Surrogate-model predictions

[ML-estimated r²SCAN+rVV10] Ir3Si(110) with a MoB2(10-14) overlayer: work of separation per unit area = 4.8 J/m²
[ML-estimated r²SCAN+rVV10] SrMg2N2(0001) with a TaB(001) overlayer (remark: this method failed a lab check: work of separation): work of separation per unit area = 2.59 J/m²